Machine-learning estimates for known or invented materials (not first-principles results).

ML-r2SCAN+rVV10 and r2SCAN run on CsK2Mg2Cl7 (P-1) finished: electron Frohlich coupling = 3.8
ML-r²SCAN run on In2BeSiN4 (I-4, tetragonal) finished: electron Frohlich coupling = 0.56
ML-r²SCAN run on Ir3P11 (Cm) finished: electron Frohlich coupling = 0.120
ML-r²SCAN run on YAgSnS4 (Imma) finished: electron Frohlich coupling = 0.55
ML-r²SCAN run on Er2O2Te (P-3m1) finished: electron Frohlich coupling = 1.49
ML-r²SCAN run on RuSrH8 (I41/acd, tetragonal) finished: electron Frohlich coupling = 3.73
ML-r2SCAN+rVV10 and r2SCAN run on HgSbO3 (P-31c, trigonal) finished: electron Frohlich coupling = 1.41
ML-r2SCAN+rVV10 and r2SCAN run on CuBe2Se3 (Cc) finished: electron Frohlich coupling = 0.44
ML-r²SCAN run on ZnMgLi2Sb2 (P-4m2, tetragonal) finished: electron Frohlich coupling = 0.41
ML-r2SCAN+rVV10 and r2SCAN run on ScTeH3Se2O6 (R-3c, rhombohedral) finished: electron Frohlich coupling = 4.1
ML-r²SCAN run on Si3BAs5 (C2/m, monoclinic) finished: electron Frohlich coupling = 0.053
ML-r2SCAN+rVV10 and r2SCAN run on BiPb2AgSe4 (I-42m, tetragonal) finished: electron Frohlich coupling = 0.83